A fitted model's guesses for possibly hypothetical materials:

Ca₂La₂Te₇PbAu₂ (Immm, orthorhombic); ML-r²SCAN+rVV10; enthalpy of formation: -1.25 eV atom⁻¹
Bi₂SrLi₂ (P3̄m1, trigonal); ML-DFT (r2SCAN); enthalpy of formation: -0.72 eV atom⁻¹